Estimates, from a fitted model

For each compound: ML-estimated elastic stiffness c_44 [GPa]; ML-estimated formation enthalpy [eV atom⁻¹]; ML-estimated volume per atom V₀ [Å³]; ML-estimated bulk modulus [GPa]; ML-estimated Debye temperature [kelvin]
Mg0.3Fe0.7O, 71 -1.95 9.9 154 561
Mn23Si6, 123 -0.22 12.0 147 482
MgAg2, 38.3 -0.15 17.7 78 227
rhombohedral Pt0.3Ni0.7Bi3 (R-3m), 15.5 -0.07 27 55 133
MgCl, 15.3 -1.62 21 33.6 336
Ni3AuBrF12, 21.6 -1.59 13.4 37.8 268
CdTe0.97Se0.03, 19.4 -0.52 33 41.4 160
Zr2Hg, 69 -0.24 22 102 255